According to ML-r2SCAN+rVV10, amorphous Ag81Y19 oxide (remark: a learned potential made the glass) has an energy of formation ΔE_f of -1.3 eV atom⁻¹.